Output of a DFT surrogate for real and hypothetical materials

[ML-r2SCAN+rVV10] Ba8N3P2 (space group P-3, no. 147): intraband plasma frequency = 1.0 eV
[ML-r²SCAN] Ga2La3 (space group Cmmm, no. 65), (201) facet: work function Φ = 3.0 eV
[ML-r2SCAN+rVV10] bilayer Sb2TeO2 (remark: this method failed a lab check): W_sep = 0.36 J/m^2
[ML-r²SCAN] BiPt3 (space group Pm-3m, no. 221), (411) facet: surface energy σ = 0.7 J/m^2
[ML-HSE06] MgO12V3Y4 (space group P-1, no. 2): electronic dielectric constant = 4.7
[ML-r2SCAN with HSE06 band edges] NiAs2 deposited on Si(001), with interfacial Bi (remark: this method failed a lab check): electron Schottky barrier = 0.4 eV
[ML-r2SCAN+rVV10] Tl2NiBr2F2 (space group Cmce): hole effective mass = 1.1 m_e
[ML-HSE06] Cd32Hg7PdS40 (space group Cm): electronic dielectric constant = 5.7
[an ML model of the study of adsorption in HSE06 (starting from r2SCAN's structures)] CuNa3Se2 (space group R-3c, no. 167), (11-20) facet: adsorption energy E_ads of H at the HSE06 level = 1.3 eV
[an ML model of a learned potential] glassy As0.31Te0.69: mass density (ρ) = 5.6 g/cm^3
[ML-r2SCAN+rVV10 with HSE06 band edges] Im-3m Mo(111) contact on R-3m RbNdSe2(0001) (remark: this method failed a lab check; 4f levels left out): electron Schottky barrier = 2.4 eV
[ML-vdW-DF-cx] AlSe3Y (space group R-3, no. 148): predicted bandgap = 1.4 eV
[ML-HSE06] AlNbO6Ti (space group Cmmm, no. 65), (001) facet, from the bulk band edges: valence band maximum below the vacuum level = 7.3 eV
[an ML model of the study of adsorption in HSE06+D4 (starting from r2SCAN's structures)] In5PdSr (space group P4/mmm, no. 123), (103) facet: adsorption energy of oxygen from HSE06 with the D4 dispersion correction = -0.2 eV
[ML-r²SCAN] AsMn2NRa (space group F-43m, no. 216): formation energy from the elements = -0.7 eV atom⁻¹
[ML-r²SCAN] Ac3Ru2O10 (space group C2/m), O and Ac on each other's sites, charge: 0: antisite pair formation energy (nearby sites) = 6.9 eV
[ML-r2SCAN+rVV10] glassy Sc0.29As0.25Sb0.22Se0.24 (remark: a learned potential made the glass): mass density (ρ) = 4.9 g/cm^3
[ML-r²SCAN] glassy Ta0.59Y0.36Nb0.05O2.14 (remark: a learned potential made the glass): static relative permittivity = 19
[ML-r2SCAN+rVV10] Im-3m Na(110) on F-43m GaAs(100), coincidence cell 2 (remark: this method failed a lab check): ideal work of separation = 1.2 J/m^2
[ML-r²SCAN] Ga2RhZr9 (space group P4/mmm, no. 123): bulk modulus = 109 GPa
[ML-r²SCAN] PtSn4 deposited on AlSb(110): interfacial energy per unit area (γ_int) = 0.5 J/m^2
[ML-r2SCAN+rVV10] CdGeK2O4 (space group Pca2_1, no. 29): hole effective mass = 7 m_e
[ML-DD-r2SCANH with spin-orbit coupling] Nb4O27Se9Tl6 (space group P-1, no. 2): predicted bandgap = 4.4 eV
[ML-r²SCAN] LaP5Zr3 (space group C2/m, no. 12), (11-1) facet: surface energy σ = 1.0 J/m^2
[ML-r²SCAN] Ca13Ir3 (space group R-3c, no. 167): shear modulus = 14 GPa
[ML-r²SCAN] NbRh on diamond(110): interfacial energy per unit area (γ_int) = 3.7 J/m^2
[ML-HSE06] O48PtSc7W12 (space group P1, no. 1): predicted bandgap = 2.6 eV
[an ML model of a learned potential] glassy Al0.45Mg0.35Si0.2O1.425: mass density (ρ) = 2.8 g/cm^3
[ML-r²SCAN] Ge3Rh2Zr4 (space group Amm2, no. 38), neutral V_Zr, Zr-rich: formation energy = 3.0 eV
[ML-r2SCAN+rVV10] Al2As4In3NaTe2 (space group P-4m2, no. 115): bulk modulus = 48 GPa
[ML-r²SCAN] crystalline Ti3Ir on amorphous HfSiO4 (remark: a learned potential made the glass): work per unit area to separate the interface without relaxation = 3.3 J/m^2
[ML-r2SCAN+rVV10 with HSE06 band edges] Cmcm SrSn(111) contact on I4/mmm CaO2(001) (remark: this method failed a lab check): electron Schottky barrier = 2.3 eV